formula  symmetry  system  theory  remark  defect formation energy at mid-gap [eV]
AuCuPSe3  Cc  Cu_P center, in the growth that favours it most  ML-r2SCAN with HSE06 band edges  further charges may be stable  0.95